These calculated values have been blurred a little, so none is exact

Ca substituting for Al adjacent to substitutional Hf on the Al site in w-AlN was studied in approximate HSE06, where its transition level above valence band (+1/0) equals 0.42 eV.

Within approximate HSE06, the N_O-N_O complex in theta-Al2O3 is found to have a thermodynamic 0/-2 level above the valence band of 4.24 eV.

Within approximate HSE06, a complex of the Mo monovacancy and the Nb-on-Mo substitution at nearest-neighbour separation in molybdenite (MoS2) (space group P63/mmc) (remark: Nb_Mo–v_Mo(-3) may not be converged) is found to have a thermodynamic charge transition level (-2/-3) from the valence band of 1.28 eV.

A complex of a Mg_Zn substitution and N on the O site in InGaZnO4 (space group P2/m) (an ordered alloy) was studied in approximate HSE06 (remark: Mg_Zn–N_O(+4) has rearranged away from the named sites; Mg_Zn–N_O(+4) may not be converged), where its +4/0 level, VBM-referenced equals 0.69 eV.

Within approximate HSE06, a N interstitial in 4H-SiC (remark: N_i can rearrange into a lower defect) is found to have a position of the +2/+1 level above the VBM of -0.1 eV.

Within approximate HSE06, Ge vacancy in zinc-blende SiGe (an ordered alloy) (remark: v_Ge(-1) can rearrange into a lower defect; v_Ge(-2) can rearrange into a lower defect) is found to have a ε(-1/-2) above the valence band maximum of 1.2 eV.

The La_Hf-Li_i pair in monoclinic HfO2 (space group P21/c) was studied in approximate HSE06 (remark: some electrons of La_Hf–Li_i(-1) may be the host's own; some electrons of La_Hf–Li_i(-2) may be the host's own), where its -1/-2 thermodynamic level (from VBM) equals 5.93 eV.

A nearest-neighbor pair of an O interstitial and C on the Si site in α-quartz SiO2 was studied in approximate HSE06 (remark: the host may rearrange around C_Si–O_i(+2)), where its transition level above valence band (+2/+1) equals 0.72 eV.

Within approximate HSE06, the Cl_O-Sc_Zr complex in monoclinic ZrO2 (remark: the host may rearrange around Cl_O–Sc_Zr(+4)) is found to have a position of the +4/+2 level above the VBM of 0.42 eV.

Within approximate HSE06, Au on Si's site next to Te on Si's site in silicon is found to have a position of the +1/0 level above the VBM of 0.14 eV.

Within approximate HSE06, a nearest-neighbor pair of a vacant B site and substitutional Si on the B sublattice in cubic BN is found to have a location of ε(-1/-2) above the valence band edge of 2.63 eV.

Within approximate HSE06, N on O's site next to N on O's site in rock-salt MgO is found to have a +2/-1 charge-state transition energy above the VBM of 2.6 eV.

Beryllium at an indium site in bixbyite In2O3 (space group Ia-3) was studied in approximate HSE06 (remark: the host may rearrange around Be_In(+1)), where its transition level above valence band (+1/0) equals 0.1 eV.

Substitutional Y on the Ti site immediately neighbouring one Al atom in place of a host Ti atom in anatase TiO2 was studied in approximate HSE06, where its E(0/-2) − E_VBM equals 0.86 eV.

Substitutional N on the O site and Hf substituting for La side by side in hexagonal La2O3 (space group P-3m1) was studied in approximate HSE06 (remark: a level of Hf_La–N_O(-1) may be missing), where its position of the -1/-2 level above the VBM equals 5.32 eV.

Within approximate HSE06, a complex of phosphorus substituting for indium and silicon on the indium site in zinc-blende InP (space group F-43m) is found to have a ε(+2/+1) referenced to the valence band edge of 0.88 eV.